Estimates, from a fitted model

# ML-estimated Debye temperature [kelvins]; ML-estimated thermal conductivity κ [W/m·K]; ML-estimated bulk modulus [GPa]
Al₁.₀₁Co₀.₄₉₅Ge₀.₃₉₆Ni₀.₀₉₉ = 467 19 129
Na₂Ti₂V₂O (I4/mmm) = 347 4.9 71
LaPd₂P₀.₅Ge₁.₅ (I4/mmm) = 289 19 115
BaCeAg₂Se₄ = 187 0.57 42.8
Re₀.₂₇Mo₀.₇₃ = 408 25 299
CaNiGe₃ = 313 28 81
DyHfSb = 217 10 86
MnAl₃O₂ = 570 5.3 134
Re₂Si₉Mo₅Pd₈ = 351 7.9 203
Ba3Ag2 = 123 1.8 17.3
WClTiCr = 302 7.9 115
In₂Fe₃As₃S₁₂ = 250 1.6 35.3
Tb2SiAu2 (P42/mnm) = 248 11 104
NbNi₀.₀₉₈₅Ru₁.₈₇₁₅ = 383 15 275
Te15Rh15Au2 = 234 10 120
Y12La = 224 9 40.0